Estimates for ideal, clean interfaces

{"formula": "Pm-3m SrMg(100) with an I4/mmm SrGa₄(101) overlayer", "xc": "ML-r²SCAN+rVV10", "interfacial work of separation [J/m^2]": 1.88}
{"formula": "Fm-3m Cu(111) on I41md TaAs(001)", "xc": "ML-r²SCAN+rVV10", "interfacial work of separation [J/m^2]": 4.06}
{"formula": "P4/nmm Ba₂OTe(001) with a Fm-3m LaTe(100) overlayer", "xc": "ML-r²SCAN+rVV10", "remark": "this method failed a lab check: work of separation", "interfacial work of separation [J/m^2]": 0.38}
{"formula": "P6₃/mmc Ho(10-11) with a R-3m Ti₅Al₂C₃(0001) overlayer", "xc": "ML-r²SCAN+rVV10", "interfacial work of separation [J/m^2]": 2.92}
{"formula": "Fd-3m PrMg2(100) on Pnma PdGe(101)", "xc": "ML-r²SCAN+rVV10", "interfacial work of separation [J/m^2]": 2.62}
{"formula": "Fm-3m Ag(111) on Fm-3m GdSb(100)", "xc": "ML-r²SCAN+rVV10", "interfacial work of separation [J/m^2]": 1.5}
{"formula": "Fm-3m NaI(100) with a Cmcm LaRh(010) overlayer", "xc": "ML-r²SCAN+rVV10", "remark": "this method failed a lab check: work of separation", "interfacial work of separation [J/m^2]": 0.38}
{"formula": "I41/amd Sn(110) on Pm-3m HoTl(110)", "xc": "ML-r²SCAN+rVV10", "interfacial work of separation [J/m^2]": 1.69}